Crystal  Symmetry  Case  Functional  Ionization potential [eV]
Ca2FFeO3  P4/nmm, tetragonal  (211) facet, from the bulk band edges  ML-r2SCAN+U  4.5
AcAsSe3  P21/m  (113) surface, from the bulk band edges  ML-hybrid DFT (HSE06)  5.4
Ba7Nb8O47Sr7Ti2W7  P-1, triclinic  (20-3) facet, from the bulk band edges  ML-hybrid DFT (HSE06)  3.5
Y2Te9  C2/c  (010) surface, from the bulk band edges  ML-r2SCAN+rVV10  5.1
KS2Sb  C2/c, monoclinic  (100) facet, from the bulk band edges  ML-r2SCAN+rVV10  4.8
O24P6RaZr4  R-3, rhombohedral  (02-21) facet, from the bulk band edges  ML-hybrid DFT (HSE06)  8.7
B6O  R-3m  (01-12) surface, from the bulk band edges  ML-DFT (r2SCAN)  5.8
C10H13BiI2O2  C2/c  (010) surface, from the bulk band edges  ML-hybrid DFT (HSE06)  6.1
Heusler Ru2SiTi  -  (110) facet, from the bulk band edges  ML-DFT (r2SCAN)  4.0
AlIrSe3  R-3, rhombohedral  (01-12) facet, from the bulk band edges  ML-r2SCAN+rVV10  5.4
Y3Ru2O8Cl  Pnma  (110) surface, from the bulk band edges  ML-DFT (r2SCAN)  5.1
zircon-type gadolinium vanadate  -  (110) facet, from the bulk band edges  ML-DFT (r2SCAN)  8.1